Machine-learning estimates, not calculations

Q: What does ML-HSE06 give for a Be vacancy adjacent to Ge at the Be position in wurtzite BeO (space group #186)?
A: The complex binding energy for (Ge_Be-V_Be)^4- formed from Ge_Be^2- + V_Be^2- (positive = bound) is -1.36 eV.

Task: estimate the ML-HSE06 result for La on Al's site next to Mn on Al's site in wurtzite AlN (space group P63mc).
Answer: complex binding energy for neutral pair from neutral constituents (positive = bound) 0.36 eV

Q: What does surrogate HSE06 give for Li at the Si position adjacent to B at the Si position in α-quartz SiO2 (space group #154)?
A: The complex binding energy for (B_Si-Li_Si)^2- formed from B_Si^- + Li_Si^- (positive = bound) is 0.43 eV.

Q: What does estimated HSE06 give for N at an interstitial site adjacent to W at the Cd position in zinc-blende CdTe (space group #216)?
A: The complex binding energy for Fermi level at the valence band maximum (positive = bound) is 0.14 eV.

Q: What does ML-estimated HSE06 give for interstitial Cu next to interstitial Cu in zinc-blende SiGe (space group F-43m) (an ordered alloy)?
A: The complex binding energy for (Cu_i-Cu_i)^0 formed from Cu_i^- + Cu_i^+ (positive = bound) is 0.94 eV.

Q: What does estimated HSE06 give for interstitial Fe next to interstitial Na in monoclinic ZrO2 (space group P21/c)?
A: The complex binding energy for (Fe_i-Na_i)^0 formed from Fe_i^- + Na_i^+ (positive = bound) is 0.44 eV.

Q: What does ML-estimated HSE06 give for Mn at an interstitial site adjacent to Ge at the In position in ZnGaInO4 (space group #10) (ordered alloy structure)?
A: The complex binding energy for neutral pair from neutral constituents (positive = bound) is 0.22 eV.

Task: estimate the ML-estimated HSE06 result for F at the C position adjacent to B at the C position in 4H-SiC (space group #186).
Answer: complex binding energy for (B_C-F_C)^2+ formed from B_C^- + F_C^3+ (positive = bound) 1.59 eV

Q: What does ML-estimated HSE06 give for Be on Ga's site next to O on P's site in zinc-blende GaP (space group F-43m)?
A: The complex binding energy for neutral pair from neutral constituents (positive = bound) is 2.29 eV.

Task: estimate the ML-predicted HSE06 result for Al on Ga's site next to Cu on Ga's site in zinc-blende GaAs (space group F-43m).
Answer: complex binding energy for (Al_Ga-Cu_Ga)^- formed from Al_Ga^0 + Cu_Ga^- (positive = bound) 0.02 eV

Task: estimate the ML-HSE06 result for Mg on Si's site next to interstitial K in ZrSiO4 (space group I41/amd).
Answer: complex binding energy for (Mg_Si-K_i)^2+ formed from Mg_Si^+ + K_i^+ (positive = bound) 0.43 eV

Task: estimate the surrogate HSE06 result for K at an interstitial site adjacent to Ag at the Hf position in m-HfO2.
Answer: complex binding energy for (Ag_Hf-K_i)^2- formed from Ag_Hf^3- + K_i^+ (positive = bound) 1.58 eV

Q: What does ML-HSE06 give for an O interstitial adjacent to Zn at the Hf position in ZrHfO4 (space group #7) (ordered alloy structure)?
A: The complex binding energy for (Zn_Hf-O_i)^6- formed from Zn_Hf^4- + O_i^2- (positive = bound) is -0.19 eV.

Q: What does ML-predicted HSE06 give for a Te substitutional adjacent to a Te substitutional in diamond-cubic Ge (space group #227)?
A: The complex binding energy for Fermi level at the conduction band minimum (positive = bound) is -0.13 eV.

Task: estimate the surrogate HSE06 result for Ti at the Si position adjacent to Sn at the Si position in β-Si3N4 (space group #176).
Answer: complex binding energy for (Sn_Si-Ti_Si)^- formed from Sn_Si^0 + Ti_Si^- (positive = bound) 0.01 eV

Task: estimate the surrogate HSE06 result for N on P's site next to interstitial Ni in zinc-blende InP (space group F-43m).
Answer: complex binding energy for (N_P-Ni_i)^0 formed from N_P^0 + Ni_i^0 (positive = bound) 0.3 eV

Task: estimate the ML-HSE06 result for Mo at the Al position adjacent to Be at the Al position in alpha-Al2O3.
Answer: complex binding energy for (Be_Al-Mo_Al)^- formed from Be_Al^- + Mo_Al^0 (positive = bound) 0.24 eV

Task: estimate the ML-estimated HSE06 result for Ca at the Ga position adjacent to Ca at the Ga position in cubic GaSb.
Answer: complex binding energy for Fermi level at the valence band maximum (positive = bound) -0.1 eV

Q: What does ML-HSE06 give for Mo at the Ga position adjacent to Ca at the Ga position in β-Ga2O3?
A: The complex binding energy for (Ca_Ga-Mo_Ga)^2+ formed from Ca_Ga^- + Mo_Ga^3+ (positive = bound) is 1.31 eV.

Q: What does ML-estimated HSE06 give for C at the O position adjacent to B at the Mg position in rock-salt MgO?
A: The complex binding energy for (B_Mg-C_O)^3+ formed from B_Mg^+ + C_O^2+ (positive = bound) is 2.84 eV.

Task: estimate the surrogate HSE06 result for Se on O's site next to Sn on In's site in bixbyite In2O3 (space group Ia-3).
Answer: complex binding energy for (Se_O-Sn_In)^3+ formed from Se_O^2+ + Sn_In^+ (positive = bound) -0.85 eV

Q: What does surrogate HSE06 give for N at an interstitial site adjacent to B at the Y position in C-type Y2O3?
A: The complex binding energy for (B_Y-N_i)^2- formed from B_Y^0 + N_i^2- (positive = bound) is 1.3 eV.

Q: What does estimated HSE06 give for N at an interstitial site adjacent to Li at an interstitial site in C (space group #227)?
A: The complex binding energy for (Li_i-N_i)^+ formed from Li_i^+ + N_i^0 (positive = bound) is 1.78 eV.

Task: estimate the ML-HSE06 result for Zr at the Ga position adjacent to F at the N position in hexagonal GaN.
Answer: complex binding energy for (F_N-Zr_Ga)^+ formed from F_N^0 + Zr_Ga^+ (positive = bound) 0.56 eV